Surrogate-model predictions (not simulated directly):

amorphous hafnium tungsten lutetium silicon oxynitride (Hf0.56W0.27Lu0.1Si0.07O1.377N0.562) by ML-r2SCAN+rVV10 (remark: a learned potential made the glass) -> density 8.50 g/cm³
a-Zn0.73Ga0.15Sn0.12Ox by ML-r2SCAN+rVV10 (remark: a learned potential made the glass) -> density 5.71 g/cm³
amorphous In74Mg23Y3 oxynitride with 5% N by ML-r2SCAN+rVV10 (remark: a learned potential made the glass) -> density 6.19 g/cm³
a-Ta0.45Bi0.43Ti0.12Ox by ML-r2SCAN+rVV10 (remark: a learned potential made the glass) -> density 7.92 g/cm³
Mo0.58Zr0.32Ni0.1 metallic glass by ML-r2SCAN (remark: a learned potential made the glass) -> density 8.53 g/cm³
a-In0.83Ta0.17Ox by ML-r2SCAN+rVV10 (remark: a learned potential made the glass) -> density 7.21 g/cm³
a-Mg0.36Si0.3B0.22Na0.12Ox by ML-r2SCAN+rVV10 (remark: a learned potential made the glass) -> density 2.52 g/cm³
amorphous aluminum hafnium strontium oxynitride (Al0.55Hf0.25Sr0.2O0.67N0.57) by ML-r2SCAN+rVV10 (remark: a learned potential made the glass) -> density 5.27 g/cm³
a-TiSiOx (Ti:Si = 63:37) by ML-r2SCAN+rVV10 (remark: a learned potential made the glass) -> density 3.13 g/cm³
amorphous Co52Y31Al12B5 by ML-r2SCAN (remark: a learned potential made the glass) -> density 5.96 g/cm³
amorphous As23Se25Te52 by ML-r2SCAN+rVV10 (remark: a learned potential made the glass) -> density 5.21 g/cm³
a-W0.6Sn0.32Mg0.08Ox by ML-r2SCAN+rVV10 (remark: a learned potential made the glass) -> density 5.84 g/cm³
amorphous Nb32Te56S12 by ML-r2SCAN+rVV10 (remark: a learned potential made the glass) -> density 5.52 g/cm³
a-As0.51Te0.26Sn0.14Sb0.09 by ML-r2SCAN+rVV10 (remark: a learned potential made the glass) -> density 5.61 g/cm³
a-Ta0.64Al0.26Ti0.1Ox by ML-r2SCAN+rVV10 (remark: a learned potential made the glass) -> density 6.43 g/cm³
amorphous Bi88La12 oxynitride with 92% N by ML-r2SCAN+rVV10 (remark: a learned potential made the glass) -> density 7.68 g/cm³
a-Te0.66Ga0.25Se0.09 by ML-r2SCAN+rVV10 (remark: a learned potential made the glass) -> density 5.38 g/cm³
a-Sr0.56Bi0.44Ox by ML-r2SCAN+rVV10 (remark: a learned potential made the glass) -> density 6.22 g/cm³
amorphous hafnium aluminum zirconium oxynitride (Hf0.8Al0.11Zr0.09O1.184N0.507) by ML-r2SCAN+rVV10 (remark: a learned potential made the glass) -> density 8.96 g/cm³
amorphous Sr87La13 oxide by ML-r2SCAN+rVV10 (remark: a learned potential made the glass) -> density 4.60 g/cm³
a-Al0.34Nb0.34Ti0.32Ox by ML-r2SCAN+rVV10 (remark: a learned potential made the glass) -> density 4.00 g/cm³
a-Ba0.78W0.22Ox by ML-r2SCAN+rVV10 (remark: a learned potential made the glass) -> density 5.80 g/cm³
amorphous Zr53B30Nb17 by ML-r2SCAN (remark: a learned potential made the glass) -> density 6.49 g/cm³
amorphous aluminum germanium oxynitride (Al0.58Ge0.42O0.541N0.779) by ML-r2SCAN+rVV10 (remark: a learned potential made the glass) -> density 3.92 g/cm³
a-Ga0.56In0.2Hf0.19Sn0.05Ox by ML-r2SCAN+rVV10 (remark: a learned potential made the glass) -> density 6.56 g/cm³
amorphous Ni77B19P4 by ML-r2SCAN (remark: a learned potential made the glass) -> density 8.30 g/cm³
a-Al0.63B0.2Si0.09Ba0.08Ox by ML-r2SCAN+rVV10 (remark: a learned potential made the glass) -> density 3.06 g/cm³
a-Te0.69Al0.21Ge0.1 by ML-r2SCAN+rVV10 (remark: a learned potential made the glass) -> density 5.05 g/cm³
amorphous Ta38Ni36Y26 oxide by ML-r2SCAN+rVV10 (remark: a learned potential made the glass) -> density 6.89 g/cm³
a-Ta0.39Nb0.39Si0.22Ox by ML-r2SCAN+rVV10 (remark: a learned potential made the glass) -> density 5.00 g/cm³
a-Si0.66Sr0.29Ca0.05Ox by ML-r2SCAN+rVV10 (remark: a learned potential made the glass) -> density 3.10 g/cm³
amorphous Fe72Nb12B16 by ML-r2SCAN (remark: a learned potential made the glass) -> density 7.62 g/cm³